Estimates for ideal, clean interfaces

- ScTaO4 (110) [P2/c]/PbF2 (110) [Fm-3m] interface: surrogate r2SCAN+rVV10 work of separation 0.75 J m⁻²
- Pnma Ni2Si(001) on R-3c Fe2O3(10-11): surrogate r2SCAN+rVV10 (remark: this method failed a lab check: work of separation) work of separation 2.28 J m⁻²
- Si3N4 (0001) [P63/m]/Sb2Te3 (0001) [R-3m] interface: surrogate r2SCAN+rVV10 work of separation 0.97 J m⁻²
- Pm-3m MgPd(100) on P-43m Cu3NbSe4(100): surrogate r2SCAN+rVV10 (remark: this method failed a lab check: work of separation) work of separation 1.4 J m⁻²